Neural-network predictions for real and hypothetical materials

With ML-r2SCAN with HSE06 band edges, we obtain for Mn on Ga's site in La3GaO6 (space group Cmc21) (in the growth that favours it most) (remark: further charges may be stable) a defect formation energy ΔH_D,q (q = +2, E_F = E_V) of -3.41 eV.
Calculations on the O_i defect in YVO4 (yttrium orthovanadate) (space group I4_1/a, tetragonal) (under the most favorable growth conditions for the defect) with ML-r2SCAN with HSE06 band edges (remark: further charges may be stable) yield a defect formation energy ΔH_D,q (q = +2, E_F = E_V) of 1.13 eV.
With ML-r2SCAN with HSE06 band edges, we obtain for the V_Zr defect in Lu3CuZrPo7 (space group P6_3, hexagonal) (under the most favorable growth conditions for the defect) (remark: further charges may be stable) a defect formation energy ΔH_D,q (q = +2, E_F = E_V) of 1.93 eV.
With ML-r2SCAN with HSE06 band edges, we obtain for the Bi_i defect in Ba3BiIn (space group Pm-3m, cubic) (under the most favorable growth conditions for the defect) (remark: further charges may be stable) a defect formation energy ΔH_D,q (q = +2, E_F = E_V) of 1.23 eV.